- KMoTeO6 [P3, trigonal], antisite tellurium on the molybdenum sublattice (Te(Mo)), at the chemical potential limit most favorable to the defect: ML-r2SCAN with HSE06 band edges (remark: further charges may be stable) ΔHf (EF = E_VBM + Eg/2) 0.3 eV